Estimates, from a fitted model

For each compound: ML-estimated band gap [electronvolts]; ML-estimated bulk modulus [gigapascals]
Ag3As3OsS8, 1.2, 45.1
Ba2V2Ti2O11, 2.6, 76
ZrS0.06O1.94, 5.0, 184
Li1.9Rb0.1ZrTeO6, 4.1, 128
Ca5Ta4Se15, 1.0, 46.3
Al6Se7, 2.5, 31.6
YS0.105O0.595H1.6, 3.0, 87
BaZn4S5, 3.3, 59
cesium phosphate, 5.7, 32.1
Y2NiZrO6, 3.3, 168
ZrN2O7 [Pa-3, cubic], 4.6, 35.0
SiS0.4O1.6, 6.7, 34.2
BaGe0.5Sn0.5Te4Cu2, 0.75, 34.6
Mn2YNbO6, 2.4, 148
SrMg8P6, 2.0, 58
CsZr0.21W1.79O6, 3.4, 70
K2LiIn0.03Ga0.97As2, 1.3, 29.8
Fe3W(ClO2)3, 2.1, 42.7
NaPr3O5, 4.4, 104
BaZrS0.3Se2.7, 1.3, 60
CsNaNd2Se4, 2.7, 37.2
ScNb2PO5, 1.3, 164
BaDy2Si3O10, 6.5, 103
YZn2PO6, 5.2, 119
Cs2DyO3, 3.7, 53
CsW2FeO8, 2.6, 37.5
EuBiMo2O9 [Pnma, orthorhombic], 3.1, 75
Sn0.33Ge0.67Cl2, 3.6, 20.5
EuCdGe0.85Si0.15S4, 2.5, 45.3
Cs0.04In0.96Br, 2.2, 16.6
CsLa(SeO3)2 [Pnma, orthorhombic], 5.0, 32.1
Ru0.76Ti1.24O4, 0.9, 219